Estimated by a model fitted to DFT

Calculations on rock salt-structured HfC(001) with a Pd(001) overlayer with surrogate r2SCAN+rVV10 (remark: this method has passed no lab check, and failed one on pairs that react) yield a separation work of 3.2 J/m2.
Calculations on hexagonal NbN(10-10)/PuBr3-type DyCl3(010) with surrogate r2SCAN+rVV10 (remark: this method failed a lab check: work of separation) yield an ideal work of separation (W_sep) of 0.3 J/m2.